Learned estimates of DFT results for materials that may not exist (not first-principles results)

When BiCaF₂ (R3̄m) is calculated with ML-DFT (r2SCAN), the Debye temperature of the mean phonon frequency is 353 K.

We ran ML-r2SCAN+rVV10 on glassy 47.7SnO₂–42.5HfO₂–3.6La₂O₃–6.2WO₃ (mol%) (remark: a learned potential made the glass) and found that its mean bond length is 2.113 Å.

When Rb₆CaO₄ (P6₃mc) is calculated with ML-r2SCAN shifted to the HSE06 gap, the birefringence at 589 nm is 0.0136.

When Sr (0001) [P6₃/mmc] on CoSi₂ (110) [Fm3̄m] is calculated with ML-r2SCAN+rVV10, the contact potential is -2.24 eV.

When Rb₃SiSn₂B₃O₁₂ (C2) is calculated with ML-DFT (r2SCAN), the estimated gap slope with log volume is -6.20 eV.

We ran ML-DFT (r2SCAN) on Ca6Mg14Al5Fe5 (P4/mmm) and found that its interband ε2 (5 eV) is 3.49.

We ran ML-r2SCAN+U on CaCr₂O₂(PO₄)₂ (Fddd) and found that its interband ε2 (5 eV) is 2.50.

We ran ML-DFT (r2SCAN) on CaIn5 (Cmmm) and found that its zero point energy is 15.8 meV/atom.